SiB in Fm-3m by ML-r2SCAN+rVV10 → formation energy 0.26 eV per atom